Approximate values from a learned model for known or invented materials (not first-principles results)

1. Rh2Sn on H-terminated diamond(111): ML-r2SCAN with HSE06 band edges (remark: this method failed a lab check) Schottky barrier Φn 4.77 eV
2. CoGa contact to ZnO(0001): ML-r2SCAN with HSE06 band edges (remark: this method failed a lab check) Schottky barrier Φn -0.07 eV
3. HfGe contact to In2AsP(001): ML-r2SCAN with HSE06 band edges (remark: this method failed a lab check) Schottky barrier Φn -0.05 eV
4. MgLa on c-BN(110): ML-r2SCAN with HSE06 band edges (remark: this method failed a lab check) Schottky barrier Φn 2.62 eV
5. MgIr2 contact to AlP(001): ML-r2SCAN with HSE06 band edges (remark: this method failed a lab check) Schottky barrier Φn 0.63 eV
6. HfRh contact to GaN(000-1): ML-r2SCAN with HSE06 band edges (remark: this method failed a lab check) Schottky barrier Φn 0.75 eV
7. Nb3Ga on Cd2SeTe(110): ML-r2SCAN with HSE06 band edges (remark: this method failed a lab check) Schottky barrier Φn -0.23 eV
8. HfPd3 on c-BN(110): ML-r2SCAN with HSE06 band edges (remark: this method failed a lab check) Schottky barrier Φn 2.78 eV